Machine-learning estimates, not calculations

1. cassiterite (tin dioxide), nickel–carbon complex (Ni_i–C_O): estimated DFT-HSE06 (remark: shallow levels aren't counted) transition level ε(+1/0) measured down from the CBM 0.61 eV
2. h-boron nitride (space group P6_3/mmc), chromium–phosphorus complex (Cr_i–P_N): ML-predicted DFT-HSE06 (remark: shallow levels aren't counted) transition level ε(+1/0) measured from the VBM 3.32 eV
3. wurtzite gallium nitride (space group P6_3mc), diffusion of nitrogen-site chlorine via nitrogen vacancies, 1+ charge state: estimated DFT-r2SCAN migration barrier 4.41 eV
4. HfZrO4 (space group Pc), Ga on Hf's site next to interstitial Cu, an ordered alloy: ML-estimated DFT-HSE06 (remark: shallow levels aren't counted) transition level ε(+1/0) measured from the VBM 2.66 eV
5. sapphire (alumina), silicon–phosphorus complex (SiAl–PAl): ML-DFT-HSE06 (remark: shallow levels aren't counted) transition level ε(-3/-5) measured from the VBM 7.75 eV
6. WC-type tantalum nitride (space group P-6m2), diffusion of tantalum-site arsenic via tantalum vacancies: ML-estimated DFT-r2SCAN migration barrier 3.25 eV
7. 3C-silicon carbide (space group F-43m), diffusion of carbon-site sulfur via carbon vacancies, 2+ charge state: ML-DFT-r2SCAN migration barrier 4.6 eV
8. ZrSiO4 (space group I41/amd), Ca on Si's site next to interstitial H: ML-predicted DFT-HSE06 complex binding energy for neutral defects (energy released on pairing) 5.32 eV
9. monoclinic ZrO2 (space group P21/c), Hf on Zr's site next to W on Zr's site: surrogate DFT-HSE06 complex binding energy for (Hf_Zr–W_Zr)^{+2} formed from Hf_Zr^{0} + W_Zr^{+2} (energy released on pairing) 0.05 eV
10. diamond cubic silicon, germanium-vacancy complex (VSi–GeSi): ML-estimated DFT-HSE06 (remark: shallow levels aren't counted) transition level ε(-1/-2) measured from the VBM 1.04 eV
11. HfO2 (space group Pca21), Si on Hf's site next to interstitial Li: ML-DFT-HSE06 (remark: shallow levels aren't counted) transition level ε(+2/+1) measured from the VBM 0.69 eV
12. antiferrodistortive strontium titanate, gallium–arsenic complex (GaSr–AsO): ML-predicted DFT-HSE06 complex binding energy for neutral defects (energy released on pairing) 2.19 eV
13. zinc blende gallium arsenide (space group F-43m), titanium–tellurium complex (TiGa–TeAs): ML-estimated DFT-HSE06 complex binding energy for EF at the CBM (energy released on pairing) 0.15 eV
14. rock salt magnesium oxide (space group Fm-3m), diffusion of interstitial sulfur, 2- charge state: ML-DFT-r2SCAN migration barrier 1.86 eV
15. α-quartz silica (space group P3_221), diffusion of interstitial nitrogen, neutral charge state: estimated DFT-r2SCAN migration barrier 1.36 eV
16. C-type yttrium oxide, hafnium–boron complex (HfY–BY): surrogate DFT-HSE06 (remark: shallow levels aren't counted) transition level ε(+3/+2) measured from the VBM 0.38 eV
17. zinc telluride (space group F-43m), zinc–aluminum complex (ZnTe–AlZn): ML-estimated DFT-HSE06 complex binding energy for neutral defects (energy released on pairing) 0.28 eV
18. β-Si3N4 (space group P63/m), Ti on Si's site next to Ti on Si's site: ML-predicted DFT-HSE06 complex binding energy for neutral defects (energy released on pairing) 0.09 eV
19. molybdenite (molybdenum disulfide) (space group P6_3/mmc), chlorine–aluminum complex (ClS–AlMo): estimated DFT-HSE06 complex binding energy for EF at the VBM (energy released on pairing) 1.02 eV
20. wurtzite AlN (space group P63mc), Fe on Al's site next to Fe on Al's site: surrogate DFT-HSE06 complex binding energy for (Fe_Al–Fe_Al)^{+1} formed from Fe_Al^{0} + Fe_Al^{+1} (energy released on pairing) 0.12 eV
21. ZB indium phosphide, yttrium–carbon complex (YIn–CP): surrogate DFT-HSE06 complex binding energy for (C_P–Y_In)^{-1} formed from C_P^{-1} + Y_In^{0} (energy released on pairing) 0.08 eV
22. rhombohedral perovskite lanthanum aluminate, vacancy–molybdenum complex (VAl–MoLa): surrogate DFT-HSE06 (remark: shallow levels aren't counted) transition level ε(-3/-4) measured from the VBM 5.14 eV
23. tetragonal tin monoxide, molybdenum–chlorine complex (MoSn–ClO): ML-DFT-HSE06 complex binding energy for (Cl_O–Mo_Sn)^{+2} formed from Cl_O^{+1} + Mo_Sn^{+1} (energy released on pairing) -0.29 eV
24. zinc blende boron arsenide (space group F-43m), diffusion of interstitial manganese, 2+ charge state: ML-DFT-r2SCAN migration barrier 1.97 eV